Estimates for ideal, clean interfaces

crystal  theory  remark  result
potassium(110) [Im-3m]/LaCuO2(01-12) [R-3m]  ML-r2SCAN+rVV10  this method failed a lab check: work of separation  interface separation energy 0.5 J/m²
Gd2BiO2(001) [I4/mmm]/potassium oxide (111) [Fm-3m]  ML-r2SCAN+rVV10  this method failed a lab check: work of separation  interface separation energy 2 J/m²
tantalum triselenide (10-2) [P21/m]/boron nitride (110) [F-43m]  ML-r2SCAN+rVV10  this method failed a lab check: work of separation  interface separation energy 0.3 J/m²
Pm-3m LiTl(110) on Fm-3m ZrO2(111)  ML-r2SCAN+rVV10  this method failed a lab check: work of separation  interface separation energy 0.8 J/m²
BiTi8O7(010) [Cmmm]/potassium peroxide (111) [Cmce]  ML-r2SCAN+rVV10  this method failed a lab check: work of separation  interface separation energy 0.5 J/m²
platinum(001) on titanium monoboride (210) (FeB type)  ML-r2SCAN+rVV10  this method has passed no lab check, and failed one on pairs that react  work of interfacial separation per unit area 5.4 J/m²
P63/mmc WS2(0001) on P-3m1 SrMg2N2(0001)  ML-r2SCAN+rVV10  -  interface separation energy 0.6 J/m²
Ru2Si(001) [Pnma]/titanium disilicide (010) [Cmcm]  ML-r2SCAN+rVV10  -  interface separation energy 4 J/m²
R-3m NaInSe2(10-14) on Fd-3m Ge(110)  ML-r2SCAN+rVV10  -  interface separation energy 0.7 J/m²
lead(001) on hafnium disilicide (101) (C49 type)  ML-r2SCAN+rVV10  this method has passed no lab check, and failed one on pairs that react  work of interfacial separation per unit area 1.2 J/m²
P-4m2 CdZnTe2(112) [zincblende (110)] on R-3m NaRhO2(10-14)  ML-r2SCAN+rVV10  -  interface separation energy 1 J/m²
I-42d CuGaS2(101) on Fm-3m CdF2(110)  ML-r2SCAN+rVV10  -  interface separation energy 1.1 J/m²
CuAu(110) [P4/mmm]/osmium diantimonide (010) [Pnnm]  ML-r2SCAN+rVV10  this method failed a lab check: work of separation  interface separation energy 1.7 J/m²
strontium(0001) [P63/mmc]/argon(100) [Fm-3m]  ML-r2SCAN+rVV10  this method failed a lab check: work of separation  interface separation energy 0.1 J/m²
Fm-3m NiSi2(110) on Pm-3m VTc(110)  ML-r2SCAN+rVV10  -  interface separation energy 4.3 J/m²
nickel nitride (11-21) [P6322]/lanthanum copper oxyselenide (101) [P4/nmm]  ML-r2SCAN+rVV10  this method failed a lab check: work of separation  interface separation energy 1.6 J/m²
V3Ge(100) [Pm-3n]/praseodymium oxybromide (001) [P4/nmm]  ML-r2SCAN+rVV10  this method failed a lab check: work of separation  interface separation energy 0.5 J/m²
tantalum diarsenide (20-1) [C2/m]/gold(110) [Fm-3m]  ML-r2SCAN+rVV10  -  interface separation energy 1.9 J/m²
beryllium(0001) on divanadium carbide (110) (ζ-Fe2N type)  ML-r2SCAN+rVV10  this method has passed no lab check, and failed one on pairs that react  work of interfacial separation per unit area 3.7 J/m²
YPt3(100) [Pm-3m]/cobalt(0001) [P63/mmc]  ML-r2SCAN+rVV10  -  interface separation energy 3.8 J/m²
germanium selenide (001) [Pnma]/calcium titanate (001) [Pnma]  ML-r2SCAN+rVV10  -  interface separation energy 0.5 J/m²
palladium(100) [Fm-3m]/chromium monoboride (021) [Cmcm]  ML-r2SCAN+rVV10  -  interface separation energy 5.9 J/m²
yttrium dihydride (111) [Fm-3m]/CaIn2P2(0001) [P63/mmc]  ML-r2SCAN+rVV10  this method failed a lab check: work of separation  interface separation energy 1.5 J/m²
Ca(111) on TiSi(001) (FeB structure)  ML-r2SCAN+rVV10  this method has passed no lab check, and failed one on pairs that react  work of interfacial separation per unit area 1.8 J/m²
P2/c LuTaO4(010) on R-3m Cs2O(0001)  ML-r2SCAN+rVV10  -  interface separation energy 0.4 J/m²
magnesium(10-11) [P63/mmc]/thorium mononitride (100) [Fm-3m]  ML-r2SCAN+rVV10  -  interface separation energy 1.3 J/m²
AlGaAs2(100) [P-4m2] [zincblende (110)]/praseodymium oxyiodide (001) [P4/nmm]  ML-r2SCAN+rVV10  -  interface separation energy 0.2 J/m²
PdP2O6(210) [Pmna]/CaZn2P2(10-11) [P-3m1]  ML-r2SCAN+rVV10  -  interface separation energy 1.4 J/m²
R-3m MoB2(10-11) on P42/mnm MgF2(100)  ML-r2SCAN+rVV10  this method failed a lab check: work of separation  interface separation energy 0.8 J/m²
Ca(111) on SnO(001) (litharge structure)  ML-r2SCAN+rVV10  this method failed a lab check: a work of adhesion's change between two substrates  work of interfacial separation per unit area 0.6 J/m²
Fe(110) on LaPO4(001) (monazite structure)  ML-r2SCAN+rVV10  this method failed a lab check: a work of adhesion's change between two substrates  work of interfacial separation per unit area 1 J/m²
indium(110) [I4/mmm]/silver gallium selenide (101) [I-42d]  ML-r2SCAN+rVV10  this method failed a lab check: work of separation  interface separation energy 0.8 J/m²